ML-r2SCAN+rVV10 predicts that AlSi3Te4 in I422 has a second-order elastic constant C$_{33}$ of 66 GPa.
ML-DFT (r2SCAN) gives Ga$_{12}$Al$_{34}$Pu$_{12}$Ba$_3$ in I4/mmm a second-order elastic constant C$_{33}$ of 128 GPa.
ML-DFT (r2SCAN) gives Al$_2$AuPtTi$_2$ in P$\bar{6}$m2 a second-order elastic constant C$_{33}$ of 201 GPa.
ML-r2SCAN+rVV10 gives Fe$_2$LaSr$_4$As$_2$N$_6$ in Cmmm a second-order elastic constant C$_{33}$ of 149 GPa.
ML-r2SCAN+U gives BaNiSe$_2$O$_6$ in Pnma a second-order elastic constant C$_{33}$ of 88 GPa.
ML-DFT (r2SCAN) gives CrRu6Zn5 in Cmmm a second-order elastic constant C$_{33}$ of 285 GPa.
ML-DFT (r2SCAN) predicts that Ti3Al2In in P4/mmm has a second-order elastic constant C$_{33}$ of 174 GPa.
ML-r2SCAN+rVV10 gives Bi$_4$Sc in P4/mcc a second-order elastic constant C$_{33}$ of 61 GPa.
ML-DFT (r2SCAN) predicts that PtPd$_2$Sc$_4$ in R$\bar{3}$m has a second-order elastic constant C$_{33}$ of 145 GPa.
ML-r2SCAN+U gives CaFe6BiRu2O18 in P4mm a second-order elastic constant C$_{33}$ of 291 GPa.
ML-DFT (r2SCAN) predicts that NaAg(NO3)2 in P21/c has a second-order elastic constant C$_{33}$ of 44 GPa.
ML-DFT (r2SCAN) gives Hf2Sc2CrGa2C2 in Pm a second-order elastic constant C$_{33}$ of 218 GPa.